the Tb/α-Ga2O3 (0001) metal-semiconductor junction was studied in ML-r2SCAN with HSE06 band edges (remark: this method failed a lab check; 4f levels left out), where its n-type SBH equals 0.0 eV. the Au2Ba4N (1 0 -1) surface [P21/m] was studied in ML-r2SCAN meta-GGA, where its work function φ equals 2.4 eV. Within an ML model of a dielectric-dependent hybrid + SOC, β-In0.25Ga1.75O3/β-Al0.75Ga1.25O3 on β-In0.25Ga1.75O3(001) (remark: this method failed a lab check) is found to have a valence band offset (β-In0.25Ga1.75O3 relative to β-Al0.75Ga1.25O3) of 0.0 eV. the interface between CoAl (110) and Ga2O3 (010) (β-gallia type) was studied in ML-r2SCAN+rVV10 (remark: this method failed a lab check), where its ideal work of separation (W_sep) equals 2.3 J/m^2. Paired Ag-on-Bi and Bi-on-Ag antisites in BiAg5Te6 [C2/m] (charge: 0) was studied in ML-r2SCAN+rVV10, where its antisite pair formation energy (nearby sites) equals 0.2 eV. a two-layer Ti5As2Se4 slab was studied in ML-r2SCAN+rVV10 (remark: this method failed a lab check), where its interfacial work of separation equals 0.39 J/m^2. the Ti5Sc12N18 (1 0 0) surface [C2/m] was studied in ML-BEEF-vdW, on RPBE's structures, where its ΔE_CO* (BEEF-vdW) equals -1.0 eV. SiGe (Ge fraction 0.0625)/GeSn (Sn fraction 0.09375), coherently strained to (001)-oriented Si0.25Ge0.75 was studied in ML-HSE06 + SOC (remark: this method failed a lab check), where its conduction band offset (Ge0.90625Sn0.09375 relative to Si0.9375Ge0.0625) equals 0.6 eV. Au3Pd2Ag2Ca3Sr10 [I4/mmm] was studied in ML-r2SCAN meta-GGA, where its shear elastic modulus equals 14 GPa. the interface between TiN (001) and sinoite-type Si2N2O (010) was studied in ML-r2SCAN+rVV10 (remark: this method failed a lab check), where its ideal work of separation (W_sep) equals 1.8 J/m^2. MnBe4N5 [P-1] was studied in ML-r2SCAN meta-GGA, where its enthalpy of formation equals -0.8 eV atom⁻¹. Within ML-r2SCAN+rVV10, a two-layer Sr2CuO2Br2 slab (remark: this method failed a lab check) is found to have an interfacial work of separation of 0.30 J/m^2. Within ML-r2SCAN+rVV10, amorphous Au59Ge41 oxide (remark: a learned potential made the glass) is found to have a ΔE_f of -1.2 eV atom⁻¹. Within ML-r2SCAN meta-GGA, AlGaAu5 [Imma] is found to have an enthalpy of formation of -0.2 eV atom⁻¹. Within ML-r2SCAN meta-GGA, the (001) surface of Sm5Rh4 [Pnma] is found to have a work function φ of 2.8 eV. A substitutional Al impurity at the Mg site in ordered Mg0.25Hg0.25Zn0.5S [I-42m] was studied in ML-HSE06 hybrid DFT (remark: further charges may be stable), where its charge-state transition level (0/+) referenced to the VBM equals 2.7 eV. amorphous Te0.49Ge0.21Si0.14Sb0.11Se0.05 was studied in an ML model of a learned potential, where its density (d) equals 4.9 g/cm3. Within ML-r2SCAN meta-GGA, the LiGeN (1 1 1) surface [Cmcm] is found to have a work function φ of 3.7 eV. Sr2CoNbO6 [Fmm2] was studied in ML-r2SCAN meta-GGA, where its effective mass of holes equals 1.6 m_e. Ti3Nb2Tc5 [I4/m] was studied in ML-r2SCAN meta-GGA, where its enthalpy of formation equals -0.5 eV atom⁻¹. C (0001) (P63/mmc) grown on V2GaC (0001) (P63/mmc), lattice match 2 was studied in ML-r2SCAN+rVV10 (remark: this method failed a lab check), where its separation work equals 1.7 J/m^2. Within ML-r2SCAN meta-GGA, amorphous silicon magnesium oxynitride (Mg/(Si+Mg) = 0.43, N/(N+O) = 0.21) (remark: a learned potential made the glass) is found to have a predicted band gap including tail states of 3.5 eV. Within ML-r2SCAN+rVV10, Ir3Al3Mn2Ce4Se17 [Cmcm] (remark: without LO-TO splitting) is found to have a highest-frequency Γ mode without LO–TO splitting of 382 cm^-1. a TmIn3 (111) (Pm-3m)/MgCl2 (0001) (P-3m1) Schottky contact was studied in ML-r2SCAN+rVV10 with HSE06 band edges (remark: this method failed a lab check; 4f levels left out), where its n-type SBH equals 1.7 eV.